Values estimated by a neural network for known or invented materials (not first-principles results)

the In0.3125Al0.125Ga0.5625P–In0.25Al0.75P heterointerface, pseudomorphic on GaP(001) was studied in ML-HSE06+SOC (remark: this method failed a lab check), where its valence-band offset (first layer minus the second layer) equals 0.37 eV.
amorphous Si50C44H6 at 2.535 g/cm³ was studied in ML-r2SCAN+rVV10 (remark: a learned potential made the glass), where its E-modulus equals 218 GPa.